Values estimated by a neural network for materials that may not exist (not first-principles results).

Task: estimate the ML-r²SCAN+rVV10 result for triclinic RbLaSiSe4 (P-1).
Answer: elastic constant (C33) 39 GPa

Task: estimate the ML-r2SCAN result for orthorhombic RaAlZnGaGe (Pmm2).
Answer: elastic constant (C33) 92 GPa